# Learned estimates of DFT results (not simulated directly)

amorphous Nb<sub>0.61</sub>Pb<sub>0.39</sub>O<sub>1.92</sub> was studied in ML-r2SCAN with HSE06's shift (remark: a learned potential made the glass; this method failed a lab check), where its predicted optical band gap (Tauc) equals 3.9 eV. amorphous S-Ga (20 at.% Ga, balance S) was studied in ML-r2SCAN with HSE06's shift (remark: a learned potential made the glass; this method failed a lab check), where its predicted optical band gap (Tauc) equals 2.0 eV. Within ML-r2SCAN with HSE06's shift, amorphous P<sub>0.66</sub>La<sub>0.34</sub>O<sub>2.16</sub> (remark: a learned potential made the glass; this method failed a lab check) is found to have a predicted optical band gap (Tauc) of 6.8 eV. Within ML-r2SCAN with HSE06's shift, amorphous W<sub>0.53</sub>Nb<sub>0.47</sub>O<sub>2.77</sub> (remark: a learned potential made the glass; this method failed a lab check) is found to have a predicted optical band gap (Tauc) of 4.0 eV. Within ML-r2SCAN with HSE06's shift, amorphous Si<sub>0.67</sub>Al<sub>0.3</sub>Zr<sub>0.03</sub>O<sub>1.85</sub> (remark: a learned potential made the glass; this method failed a lab check) is found to have a predicted optical band gap (Tauc) of 6.1 eV. Within ML-r2SCAN with HSE06's shift, amorphous barium lanthanum silicon oxynitride (Ba<sub>0.57</sub>La<sub>0.25</sub>Si<sub>0.18</sub>O<sub>1.066</sub>N<sub>0.159</sub>) (remark: a learned potential made the glass; this method failed a lab check) is found to have a predicted optical band gap (Tauc) of 3.3 eV. Within ML-r2SCAN with HSE06's shift, amorphous Al35B30Zr18Ge17 oxide (remark: a learned potential made the glass; this method failed a lab check) is found to have a predicted optical band gap (Tauc) of 5.6 eV. amorphous silicon yttrium oxynitride (Si<sub>0.97</sub>Y<sub>0.03</sub>O<sub>0.719</sub>N<sub>0.844</sub>) was studied in ML-r2SCAN with HSE06's shift (remark: a learned potential made the glass; this method failed a lab check), where its predicted optical band gap (Tauc) equals 4.9 eV. Within ML-r2SCAN with HSE06's shift, amorphous Al87W13 oxynitride with 34% N (remark: a learned potential made the glass; this method failed a lab check) is found to have a predicted optical band gap (Tauc) of 3.9 eV. amorphous Nb oxynitride with 31% N was studied in ML-r2SCAN with HSE06's shift (remark: a learned potential made the glass; this method failed a lab check), where its predicted optical band gap (Tauc) equals 3.1 eV. amorphous Al<sub>0.73</sub>Si<sub>0.17</sub>Ba<sub>0.1</sub>O<sub>1.54</sub> was studied in ML-r2SCAN with HSE06's shift (remark: a learned potential made the glass; this method failed a lab check), where its predicted optical band gap (Tauc) equals 5.9 eV. Within ML-r2SCAN with HSE06's shift, amorphous Ta68Hf18Ti14 oxide (remark: a learned potential made the glass; this method failed a lab check) is found to have a predicted optical band gap (Tauc) of 4.5 eV.